| Formula | Space group | System | Theory | Remark | Transition level above valence band (+1/0) [eV] |
|---|---|---|---|---|---|
| monoclinic Tl3Bi2NpTe6 | #12 | Pb substitutional on Tl | ML-r2SCAN with HSE06 band edges | further charges may be stable | 1.0 |
| low-pressure magnesium boron nitride | - | C substitutional on N | ML-r2SCAN with HSE06 band edges | further charges may be stable | 0.2 |
| rhombohedral SrZnOS (strontium zinc oxysulfide) | #160 | native O interstitial | ML-r2SCAN with HSE06 band edges | further charges may be stable | 0.5 |
| Bi2(SeO3)2(SeO4) | C2/c | Se vacancy | ML-r2SCAN with HSE06 band edges | further charges may be stable | 1.9 |
| triclinic C10H22 (decane) | #2 | Rb substitutional on H | ML-r2SCAN with HSE06 band edges | further charges may be stable | 1.9 |
| hexagonal MoSe2 (molybdenum diselenide) | #194 | F substitutional on Se | ML-HSE06 hybrid DFT | further charges may be stable | 0.6 |
| Al2MoO6 | P42/mnm | Si on Al's site | ML-HSE06 hybrid DFT | further charges may be stable | 1.7 |
| orthorhombic Tl2BaSnTe4 | #62 | native Te interstitial | ML-r2SCAN+rVV10 with HSE06 band edges | further charges may be stable | 0.3 |